Properties predicted by machine learning for materials that may not exist (not first-principles results):

Formula; Symmetry; Case; Functional; Remark; Result
hafnium molybdate(110) slab; C2/c; -; ML-r²SCAN; -; ionization potential (IP) 9.3 eV
La2CoCuAl4; Amm2; -; ML-r²SCAN; -; incompressibility 76 GPa
P63mc BeO(10-10) on Fd-3m C(111); -; -; ML-r2SCAN+rVV10 with HSE06 band edges; -; valence band lineup (BeO measured from C) -2.7 eV
Ba3CaWIrO9; P-3m1; -; ML-r²SCAN; -; elastic shear modulus 57 GPa
SrHfRuO5; C2/c; -; ML-r²SCAN; without LO-TO splitting; highest optical phonon frequency at Γ 793 1/cm
ordered Zr0.5Ti0.5O2(010) slab; P2/c; -; ML-r2SCAN+U; -; surface energy σ 1.1 J/m^2
ordered Ba0.5Sr0.5Zn3Ga2; Pnma; -; ML-DFT-LDA; -; elastic shear modulus 37 GPa
Mg2U3Cd6NiO18; Cc; -; ML-r²SCAN; -; high-frequency dielectric constant ε_∞ (r2SCAN) 4.8
amorphous Si58Ge30Ca12 oxide; -; -; ML-r²SCAN; a learned potential made the glass; static dielectric constant 5.6
a-La0.8Ga0.2O1.5/1L MoS2 insulator-semiconductor interface; -; -; ML-r2SCAN with hybrid band edges; "a learned potential made the glass; this method failed a lab check"; conduction band discontinuity (La0.8Ga0.2O1.5 relative to MoS2) 3.6 eV
Fe3Ni(112) slab; Pmmn; -; ML-r2SCAN+rVV10; -; vacuum work function 4.8 eV
amorphous Ge23Sb12Si43Te22; -; -; ML-r2SCAN with HSE06's shift; "a learned potential made the glass; this method failed a lab check"; estimated E_g (Tauc) 0.6 eV
Ca3SO6; P21/c; oxygen self-interstitial, in the growth that favours it most; ML-r2SCAN with HSE06 band edges; further charges may be stable; formation energy with the Fermi level at midgap 2.6 eV
yttrium; P63/mmc; dilute Co impurity; ML-r²SCAN; -; ΔH_sol (elemental solute reference) 1.0 eV
TaAl5TlMoPt8; Cm; -; ML-r²SCAN; -; formation enthalpy -0.8 eV atom⁻¹
CsMgPS4; I4/m; -; ML-HSE; -; estimated VBM–CBM gap 3.8 eV